HgO$_{24}$P$_{6}$Sb$_{3}$ (space group R3) (at T = 300 K) was studied in ML-DFT-r2SCAN, where its isotopically pure κ$_{ph}$ equals 1.28 W/m·K. Within ML-r²SCAN+rVV10, As$_{2}$Li$_{2}$O$_{9}$Te (space group C2/c) is found to have an estimated energy gap of 2.94 eV. Within ML-DFT-HSE06, a (0001)-oriented surface of Pb$_{7}$BeSn$_{24}$Te$_{32}$ (lead beryllium tin telluride) (space group R3m) (from the bulk band edges) is found to have a valence band maximum below the vacuum level of 4.58 eV. Within ML-DFT-r2SCAN, TlP$_{15}$ (thallium phosphide) (space group P-1) is found to have a static dielectric constant κ of 11.7. crystalline Zr3AlC4 on amorphous HfO2 with 7 O/nm² between them was studied in ML-DFT-r2SCAN (remark: a learned potential made the glass; this method failed a lab check), where its effective work function equals 3.95 eV. A Nb dopant on a Ta site in Hg$_{8}$Ta$_{2}$O$_{9}$ (mercury tantalum oxide) (space group P-1) was studied in ML-DFT-HSE06 (remark: further charges may be stable), where its (0/-) defect level above the top of the valence band equals 1.97 eV. Within ML-r²SCAN+rVV10, bilayer Al$_{2}$Te$_{3}$ (remark: this method failed a lab check) is found to have a W$_{sep}$ of 0.221 J/m^2. Within ML-DFT-r2SCAN, intermetallic Ti$_{2}$In$_{2}$PdAu (space group R-3m) is found to have a bulk elastic modulus of 115 GPa. Within ML-DFT-r2SCAN, Ca$_{3}$Ge$_{4}$Pb$_{4}$Y$_{7}$ (space group R3m) is found to have a modulus of rigidity of 36.8 GPa. Ag migration by the interstitial mechanism in AgVP2Se6 (space group P1) (charge: 1, path: the easiest) was studied in ML-r²SCAN+rVV10 on a learned potential's paths, where its migration barrier E$_{m}$ equals 0.41 eV. A (001)-oriented surface of AlMgP$_{3}$ (aluminum magnesium phosphide) (space group Pnma) (from the bulk band edges) was studied in ML-DFT-HSE06, where its valence band maximum below the vacuum level equals 5.07 eV. Within ML-r²SCAN with hybrid band edges, the Al$_{0.6}$Ta$_{0.4}$O$_{1.38}$N$_{0.35}$/4H-SiC insulator-semiconductor interface (remark: a learned potential made the glass; this method failed a lab check) is found to have a conduction band offset (Al$_{0.6}$Ta$_{0.4}$O$_{1.38}$N$_{0.35}$ relative to 4H-SiC) of 0.20 eV. GdGe26Si26N (space group R3m) was studied in ML-DFT-r2SCAN, where its formation enthalpy equals 0.02 eV/atom. Within ML-r²SCAN+U, Ba$_{3}$Fe$_{2}$O$_{8}$ (barium iron oxide) (space group C2/m) is found to have an estimated energy gap of 0.33 eV. P3$_{2}$21 SiO$_{2}$(01-11) covered by Fm-3m MnSe(100) was studied in ML-r²SCAN+rVV10 with HSE06 band edges, where its VBM of MnSe relative to SiO$_{2}$ equals 3.80 eV. Cu2Mg(SeCI)4·2H2O (space group C2/c) was studied in ML-r²SCAN+rVV10, where its electron band mass equals 2.9 m0.